Machine-learning estimates, not calculations

h-boron nitride (#194), defect pair of an interstitial Fe atom and Ag incorporated on the B sublattice (Feᵢ–Ag_{B}) by estimated HSE06 hybrid DFT (remark: shallow levels aren't counted) => transition level ε(-1/0) measured from the VBM 2.57 eV
Si2N2O (Cmc21), Ga on N's site next to Ta on Si's site by ML-HSE06 hybrid DFT (remark: shallow levels aren't counted) => transition level ε(-1/0) measured from the VBM 4.08 eV
baddeleyite-type hafnium(IV) oxide, defect pair of Cd incorporated on the Hf sublattice and Al incorporated on the Hf sublattice (Cd_{Hf}–Al_{Hf}) by estimated HSE06 hybrid DFT => binding energy Eb (isolated defects minus complex) for neutral pair from neutral constituents 1.25 eV
zinc-blende gallium monophosphide, defect pair of an interstitial Co atom and S incorporated on the P sublattice (Coᵢ–S_{P}) by ML-estimated HSE06 hybrid DFT => binding energy Eb (isolated defects minus complex) for S_{P}⁺¹ + Coᵢ⁻¹ → (S_{P}-Coᵢ)⁰ 0.61 eV
zinc-blende ZnS, defect pair of Na incorporated on the Zn sublattice and F incorporated on the S sublattice (Na_{Zn}–F_{S}) by estimated HSE06 hybrid DFT (remark: shallow levels aren't counted) => transition level ε(-2/0) measured from the VBM 3.14 eV
diamond cubic elemental silicon, defect pair of the Si self-interstitial and an interstitial Co atom (Siᵢ–Coᵢ) by ML-predicted HSE06 hybrid DFT (remark: shallow levels aren't counted) => transition level ε(0/+1) measured down from the CBM 0.58 eV
cubic carbon (C) (#227), vacancy-assisted diffusion of substitutional Ni on C sites, diamond-cubic, q=-2 by ML-predicted r2SCAN meta-GGA => migration barrier 6.64 eV
quartz (silicon(IV) oxide) (#154), defect pair of an interstitial F atom and Zn incorporated on the Si sublattice (Fᵢ–Zn_{Si}) by ML-estimated HSE06 hybrid DFT (remark: shallow levels aren't counted) => transition level ε(-2/-1) measured from the VBM 3.67 eV
4H-carborundum (#186), defect pair of B incorporated on the C sublattice and As incorporated on the C sublattice (B_{C}–As_{C}) by surrogate HSE06 hybrid DFT => binding energy Eb (isolated defects minus complex) for neutral pair from neutral constituents 3.07 eV
β-trisilicon tetranitride (#176), defect pair of Zr incorporated on the Si sublattice and Ga incorporated on the Si sublattice (Zr_{Si}–Ga_{Si}) by ML-HSE06 hybrid DFT (remark: shallow levels aren't counted) => transition level ε(-2/-1) measured from the VBM 5.05 eV
bixbyite diindium trioxide (#206), defect pair of an interstitial H atom and Mn incorporated on the In sublattice (Hᵢ–Mn_{In}) by ML-HSE06 hybrid DFT (remark: shallow levels aren't counted) => transition level ε(+1/+2) measured from the VBM 0.96 eV
CaF2 (Fm-3m), Cl on F's site next to interstitial Ni by ML-estimated HSE06 hybrid DFT (remark: shallow levels aren't counted) => transition level ε(-1/0) measured from the VBM 8.75 eV
alpha-aluminum(III) oxide, defect pair of Si incorporated on the Al sublattice and Fe incorporated on the Al sublattice (Si_{Al}–Fe_{Al}) by ML-predicted HSE06 hybrid DFT => binding energy Eb (isolated defects minus complex) for neutral pair from neutral constituents 4.03 eV
antiferrodistortive strontium titanium trioxide, defect pair of Se incorporated on the O sublattice and In incorporated on the Ti sublattice (Se_{O}–In_{Ti}) by ML-HSE06 hybrid DFT (remark: shallow levels aren't counted) => transition level ε(+3/+5) measured from the VBM 0.69 eV
wurtzite aluminium nitride (#186), defect pair of Ca incorporated on the Al sublattice and Br incorporated on the N sublattice (Ca_{Al}–Br_{N}) by estimated HSE06 hybrid DFT (remark: shallow levels aren't counted) => transition level ε(-1/+1) measured from the VBM 4.84 eV
periclase (magnesium monoxide), defect pair of Cl incorporated on the O sublattice and Cd incorporated on the Mg sublattice (Cl_{O}–Cd_{Mg}) by ML-estimated HSE06 hybrid DFT (remark: shallow levels aren't counted) => transition level ε(+1/+2) measured from the VBM 0.46 eV
trigonal lanthanum sesquioxide (La₂O₃) (#164), migration of the I interstitial, hexagonal, q=+1 by ML-r2SCAN meta-GGA => migration barrier 1.01 eV
cubic BAs (F-43m), Zr on B's site next to interstitial F by estimated HSE06 hybrid DFT => binding energy Eb (isolated defects minus complex) for Fermi energy at mid-gap 1.05 eV
cubic zinc telluride (ZnTe) (#216), migration of the P interstitial, zinc-blende, q=+3 by surrogate r2SCAN meta-GGA => migration barrier 0.96 eV
rhombohedral yttrium oxide fluoride (YOF) (#166), vacancy-assisted diffusion of substitutional C on Y sites, rhombohedral, q=-2 by ML-r2SCAN meta-GGA => migration barrier 2.74 eV
monoclinic gallium sesquioxide, defect pair of Zn incorporated on the Ga sublattice and B incorporated on the Ga sublattice (Zn_{Ga}–B_{Ga}) by ML-estimated HSE06 hybrid DFT => binding energy Eb (isolated defects minus complex) for B_{Ga}⁰ + Zn_{Ga}⁺¹ → (B_{Ga}-Zn_{Ga})⁺¹ 0.54 eV
wurtzite gallium mononitride, defect pair of an interstitial Co atom and C incorporated on the N sublattice (Coᵢ–C_{N}) by ML-HSE06 hybrid DFT => binding energy Eb (isolated defects minus complex) for C_{N}⁰ + Coᵢ⁺² → (C_{N}-Coᵢ)⁺² 1.74 eV
trigonal germanium(IV) oxide (GeO₂) (#152), migration of the Mo interstitial, α-quartz, q=0 by ML-estimated HSE06 hybrid DFT => migration barrier 1.51 eV
ZB gallium monoarsenide, defect pair of Mg incorporated on the Ga sublattice and Cu incorporated on the Ga sublattice (Mg_{Ga}–Cu_{Ga}) by ML-estimated HSE06 hybrid DFT => binding energy Eb (isolated defects minus complex) for Cu_{Ga}⁻¹ + Mg_{Ga}⁻¹ → (Cu_{Ga}-Mg_{Ga})⁻² -0.18 eV
hexagonal zinc monoxide (ZnO) (#186), migration of the Nb interstitial, wurtzite, q=+2 by surrogate r2SCAN meta-GGA => migration barrier 1.02 eV
molybdenite (moly disulfide) (#194), defect pair of an interstitial O atom and Si incorporated on the Mo sublattice (Oᵢ–Si_{Mo}) by ML-HSE06 hybrid DFT => binding energy Eb (isolated defects minus complex) for neutral pair from neutral constituents 0.58 eV
CuAu-I ordered In₀.₅Ga₀.₅As (#115), defect pair of Sn incorporated on the In sublattice and Li incorporated on the Ga sublattice (Sn_{In}–Li_{Ga}), an ordered alloy by ML-estimated HSE06 hybrid DFT (remark: shallow levels aren't counted) => transition level ε(-1/0) measured down from the CBM 0.62 eV
rhombohedral lanthanum aluminium oxide (LaAlO₃) (#167), migration of the Ga interstitial, rhombohedral, q=+1 by estimated r2SCAN meta-GGA => migration barrier 1.21 eV
cassiterite (tin(IV) oxide), defect pair of the Sn self-interstitial and Ag incorporated on the Sn sublattice (Snᵢ–Ag_{Sn}) by ML-predicted HSE06 hybrid DFT => binding energy Eb (isolated defects minus complex) for Ag_{Sn}⁻² + Snᵢ⁺⁴ → (Ag_{Sn}-Snᵢ)⁺² 4.53 eV
monoclinic ordered Hf₀.₅Zr₀.₅O₂ (#7), defect pair of Y incorporated on the Hf sublattice and Ca incorporated on the Zr sublattice (Y_{Hf}–Ca_{Zr}), an ordered alloy by ML-predicted HSE06 hybrid DFT => binding energy Eb (isolated defects minus complex) for Ca_{Zr}⁰ + Y_{Hf}⁻¹ → (Ca_{Zr}-Y_{Hf})⁻¹ 0.28 eV
monoclinic indium gallium zinc oxide (InGaZnO₄) (#10), defect pair of Si incorporated on the O sublattice and Fe incorporated on the Zn sublattice (Si_{O}–Fe_{Zn}), an ordered alloy by ML-HSE06 hybrid DFT (remark: shallow levels aren't counted) => transition level ε(+6/+7) measured from the VBM 0.23 eV